Properties predicted by machine learning for known or invented materials (not simulated directly).

AgGaO2 (space group R-3m) by ML-r2SCAN => mh (∥ ab) 1.15 m0
K6O6U (space group R-3, rhombohedral) by ML-r²SCAN+rVV10 => mh (∥ ab) 9.8 m0
At2Zn (space group P6_3mc, hexagonal) by ML-r²SCAN+rVV10 => mh (∥ ab) 0.78 m0
S8Sr3V2 (space group I4_1, tetragonal) by ML-r²SCAN+rVV10 => mh (∥ ab) 1.20 m0